Estimated by a model fitted to DFT

Within surrogate HSE06, a complex of a Si atom occupying an O lattice site and interstitial H (Si_O–H_i) in beta-gallia (remark: shallow levels aren't counted) is found to have a charge-state transition level (5+/3+) referenced to the VBM of 1.71 eV.
O-vacancy-assisted migration of O-site As in tetragonal stannous oxide (charge state +1) was studied in ML-estimated r²SCAN, where its migration barrier equals 1.7 eV.
Within ML-estimated HSE06, Sn on Zn's site next to Ta on Zn's site in wurtzite ZnO in P63mc is found to have a complex binding energy (positive means attraction) for Fermi energy at mid-gap of -2.02 eV.
A complex of a Mg atom occupying a C lattice site and a vanadium atom occupying a Si lattice site in 4H-carborundum was studied in surrogate HSE06 (remark: shallow levels aren't counted), where its charge-state transition level (+/0) referenced to the VBM equals 0.97 eV.
Within ML-HSE06, a complex of a substitutional Sr impurity and interstitial O (Sr_Ge–O_i) in α-germanium is found to have a complex binding energy (positive means attraction) for Sr_Ge[2-] + O_i[0] ⇌ (Sr_Ge–O_i)[2-] of 0.34 eV.
Within ML-HSE06, a complex of a B atom occupying a Si lattice site and a N atom occupying an O lattice site (B_Si–N_O) in zirconium orthosilicate in I41/amd (remark: shallow levels aren't counted) is found to have a charge-state transition level (3+/2+) referenced to the VBM of 1.79 eV.
Within estimated HSE06, Si migration by the interstitial mechanism in AlN in P63mc (wurtzite, charge -2) is found to have a migration barrier of 1.45 eV.
Within ML-predicted HSE06, a complex of a Cl atom occupying an O lattice site and a N atom occupying an O lattice site (Cl_O–N_O) in B1 magnesia (remark: shallow levels aren't counted) is found to have a charge-state transition level (4+/2+) referenced to the VBM of 0.09 eV.
Within estimated HSE06, a complex of a substitutional F impurity and a substitutional S impurity (F_Si–S_Si) in diamond cubic elemental silicon (remark: shallow levels aren't counted) is found to have an acceptor ionization energy (0/-) of 1.12 eV.
Within ML-HSE06, a complex of a Ca atom occupying a Ga lattice site and interstitial Ni (Ca_Ga–Ni_i) in wurtzite gallium(III) nitride (remark: shallow levels aren't counted) is found to have an acceptor ionization energy (0/-) of 2.45 eV.
Within surrogate HSE06, N-vacancy-assisted migration of N-site Br in β-trisilicon tetranitride (charge state +3) is found to have a migration barrier of 4.98 eV.
A complex of a Mn atom occupying a Ge lattice site and interstitial K (Mn_Ge–K_i) in alpha-quartz germanium oxide in P3121 was studied in surrogate HSE06 (remark: shallow levels aren't counted), where its charge-state transition level (2+/+) referenced to the VBM equals 1.39 eV.
K on Hf's site next to W on Hf's site in HfZrO4 in Pc (an ordered alloy) was studied in ML-predicted HSE06, where its complex binding energy (positive means attraction) for Fermi level at the host's own trapped hole's level equals -0.18 eV.
Within ML-HSE06, a complex of a Nb atom occupying a B lattice site and a Re atom occupying a B lattice site (Nb_B–Re_B) in boron nitride in F-43m is found to have a complex binding energy (positive means attraction) for Fermi energy at the valence band edge of -2.02 eV.
Within ML-predicted HSE06, a complex of an Al atom occupying an In lattice site and interstitial Cr (Al_In–Cr_i) in bixbyite indium sesquioxide is found to have a complex binding energy (positive means attraction) for Al_In[0] + Cr_i[3+] ⇌ (Al_In–Cr_i)[3+] of 0.58 eV.
Migration of the Se interstitial in monoclinic hafnium dioxide (charge state +2) was studied in ML-predicted HSE06, where its migration barrier equals 2.75 eV.
Within ML-HSE06, Ta on Zr's site next to Zn on Zr's site in monoclinic ZrO2 in P21/c (remark: shallow levels aren't counted) is found to have a charge-state transition level (-/2-) under the CBM of 0.22 eV.
Within estimated HSE06, a complex of a Se atom occupying an As lattice site and a Te atom occupying an As lattice site (Se_As–Te_As) in B3 aluminium arsenide (remark: shallow levels aren't counted) is found to have a charge-state transition level (2+/0) referenced to the VBM of 2.01 eV.
A complex of an Al atom occupying a Ga lattice site and a Ga-on-As antisite defect (Al_Ga–Ga_As) in zinc-blende gallium(III) arsenide in F-43m was studied in surrogate HSE06, where its complex binding energy (positive means attraction) for neutral pair from neutral constituents equals 0.23 eV.
Migration of the P interstitial in zinc-blende gallium(III) antimonide (charge state 0) was studied in surrogate r²SCAN, where its migration barrier equals 0.62 eV.
A complex of an Al atom occupying a Si lattice site and the O self-interstitial (Al_Si–O_i) in quartz (silicon dioxide) in P3221 was studied in ML-estimated HSE06, where its complex binding energy (positive means attraction) for Al_Si[+] + O_i[+] ⇌ (Al_Si–O_i)[2+] equals 1.77 eV.
Within estimated HSE06, a complex of an As atom occupying a Ti lattice site and interstitial K (As_Ti–K_i) in rutile (titania) (remark: shallow levels aren't counted) is found to have a charge-state transition level (2+/0) referenced to the VBM of 2.7 eV.
Within surrogate HSE06, a complex of an In atom occupying a Mo lattice site and a Se atom occupying a S lattice site (In_Mo–Se_S) in 2H-molybdenum(IV) sulfide is found to have a complex binding energy (positive means attraction) for In_Mo[-] + Se_S[0] ⇌ (In_Mo–Se_S)[-] of -0.03 eV.
Within estimated HSE06, a complex of a N atom occupying an O lattice site and interstitial Cu (N_O–Cu_i) in tetragonal strontium titanium oxide in I4/mcm (remark: shallow levels aren't counted) is found to have a charge-state transition level (4+/+) referenced to the VBM of 1.49 eV.
Within ML-estimated HSE06, a complex of a C atom occupying a S lattice site and a Zn vacancy defect (C_S–Vac_Zn) in zinc-blende ZnS (remark: shallow levels aren't counted) is found to have a donor ionization energy (+/0) of 2.59 eV.
Migration of the Bi interstitial in garnet Y3Al5O12 (charge state +3) was studied in surrogate r²SCAN, where its migration barrier equals 1.46 eV.
P on Ce's site next to interstitial Co in ceria (CeO2) in Fm-3m was studied in ML-estimated HSE06 (remark: shallow levels aren't counted), where its charge-state transition level (-/2-) referenced to the VBM equals 3.23 eV.
A complex of a Ca atom occupying an Al lattice site and a Ga atom occupying an Al lattice site (Ca_Al–Ga_Al) in theta-aluminium oxide was studied in estimated HSE06 (remark: shallow levels aren't counted), where its acceptor ionization energy (0/-) equals 0.9 eV.
A complex of a W vacancy defect and interstitial K (Vac_W–K_i) in 2H-tungsten(IV) selenide was studied in ML-predicted HSE06, where its complex binding energy (positive means attraction) for neutral pair from neutral constituents equals 1.81 eV.
Ca migration by the vacancy mechanism in NiSi in Pnma (orthorhombic, on Si's site, paired with a vacancy of Si) was studied in ML-estimated r²SCAN, where its migration barrier equals 2.07 eV.
Within ML-estimated r²SCAN, migration of the Mn interstitial in ordered zinc-blende GaInAs2 (charge state +1) is found to have a migration barrier of 0.4 eV.
A complex of interstitial Fe and interstitial O (Fe_i–O_i) in zinc-blende ZnSe in F-43m was studied in ML-estimated HSE06, where its complex binding energy (positive means attraction) for Fe_i[+] + O_i[0] ⇌ (Fe_i–O_i)[+] equals 0.33 eV.